Surrogate-model predictions

crystal  method  remark  interfacial work of separation [J/m^2]
LaS (100) deposited on B13C2 (01-15)  ML-estimated r2SCAN+rVV10  -  2.89
MoSe2 (0001) deposited on RbPrSe2 (0001)  ML-estimated r2SCAN+rVV10  -  0.3
VIr3 (111) deposited on PtTe2 (0001)  ML-estimated r2SCAN+rVV10  -  1.95
P63/mmc Cd(10-10) on Cmcm HfGe2(010)  ML-estimated r2SCAN+rVV10  -  1.79
V3B4 (001) deposited on In (001)  ML-estimated r2SCAN+rVV10  -  3.1
Sc3InN (100) deposited on NbP (101)  ML-estimated r2SCAN+rVV10  -  3.21
Pnnm Ti2Se(100) on P41212 SiO2(001)  ML-estimated r2SCAN+rVV10  this method failed a lab check: work of separation  2.47
tetragonal GeO2 (100) deposited on CaMg2N2 (0001)  ML-estimated r2SCAN+rVV10  -  0.91
TiH2 (101) deposited on NdCd (100)  ML-estimated r2SCAN+rVV10  -  1.95
MgAg (110) deposited on Hf3AlN (001)  ML-estimated r2SCAN+rVV10  -  2.26
PdCoO2 (01-15) deposited on Li (100)  ML-estimated r2SCAN+rVV10  -  3.59
Pnma SrRuO3(010) on Fd-3m YRh2(100)  ML-estimated r2SCAN+rVV10  -  3.53
WN (0001) deposited on LaB6 (111)  ML-estimated r2SCAN+rVV10  -  5.07
Mo3B2 (201) deposited on RuO2 (100)  ML-estimated r2SCAN+rVV10  -  3.98
TiN (100) deposited on Ag3Sn (100)  ML-estimated r2SCAN+rVV10  -  1.12
CoPt (101) deposited on Hf5Si3 (0001)  ML-estimated r2SCAN+rVV10  -  3.94
TeO2 (101) deposited on GaAsO4 (0001)  ML-estimated r2SCAN+rVV10  -  1.33
HfSiS (001) deposited on AlN (11-20)  ML-estimated r2SCAN+rVV10  this method failed a lab check: work of separation  0.37
Pm-3m SrTl(100) on Fm-3m LaSe(100)  ML-estimated r2SCAN+rVV10  -  1.05
CoAl(110) on LaPO4(001) (monazite structure)  ML-estimated r2SCAN+rVV10  this method failed a lab check: a work of adhesion's change between two substrates  0.94
PdSb2 (110) deposited on Mg2Si (110)  ML-estimated r2SCAN+rVV10  this method failed a lab check: work of separation  1.63
ScB2 (0001) deposited on Te2O5 (100)  ML-estimated r2SCAN+rVV10  this method failed a lab check: work of separation  6.17
Ni (111) deposited on GaS (0001)  ML-estimated r2SCAN+rVV10  this method failed a lab check: work of separation  0.99
Cu (100) deposited on TaON (100)  ML-estimated r2SCAN+rVV10  this method failed a lab check: work of separation  1.53
I4/mmm Gd2BiO2(001) on Fd-3m YNi2(100)  ML-estimated r2SCAN+rVV10  -  2.44
P4/nmm ZrSiS(001) on Fm-3m Cs2SnCl6(100)  ML-estimated r2SCAN+rVV10  this method failed a lab check: work of separation  0.21
MnTiO3 (10-14) deposited on HfS3 (001)  ML-estimated r2SCAN+rVV10  -  0.38
MoN (10-10) deposited on Pb (100)  ML-estimated r2SCAN+rVV10  -  1.24
Pm-3m TmAu(100) on I4/m Ti4O5(100)  ML-estimated r2SCAN+rVV10  -  2.73
TiW (100) [bcc (100)] deposited on AuZn (100)  ML-estimated r2SCAN+rVV10  -  4.14
Ca4P2O (001) deposited on MgTa2O6 (100)  ML-estimated r2SCAN+rVV10  -  1.27
I4/m Ti5Se4(100) on Pnma Ca3SiO(100)  ML-estimated r2SCAN+rVV10  this method failed a lab check: work of separation  0.66